Crystal & Symmetry & Theory & Predicted band gap [eV] \\
\hline
NaMgAg6Pb3Cl15 & Cmce & ML-GW (G0W0 from r²SCAN) & 4.08 \\
Cd1 Ge2 N4 Zn1 & #82 & ML-DD-RSH-CAM with spin-orbit coupling & 2.70 \\
ZnBi2Te4 & I-4 & an ML model of an optimally tuned hybrid with spin-orbit coupling & 0.66 \\
Al4 Te7 Zn1 & #4 & ML-HSEsol & 2.28 \\
Hf8O3As4 & C2/m & ML-HSE06 & 0.00 \\
Ra2BTaO6 & Fm-3m & ML-GW (G0W0 from r²SCAN) & 5.12 \\
Cl1 H12 N3 O1 Si11 & #2 & ML-HSE06 & 3.37 \\
Hf1 Te10 Ti4 & #164 & ML-HSE06 & 0.00 \\
Cu2 Mo1 O9 Sc3 & #83 & ML-HSE06 & 1.10 \\
Bi16 Ca4 Cr3 Ti9 & #35 & ML-HSE06 & 0.00 \\
F6 H8 N2 O4 S2 Zr8 & #9 & ML-HSE06 & 3.30 \\
S1 Si2 Th3 & #71 & ML-HSE06 & 0.00 \\
F7 La1 Nb1 & #14 & ML-HSEsol & 2.60 \\
Ba1 C2 Co2 & #140 & ML-HSE06 & 0.00 \\
Al1 Fe2 Ge2 & #116 & ML-HSE06 & 0.00 \\
K3 O6 Rb1 Se2 & #7 & ML-HSE06 & 5.70 \\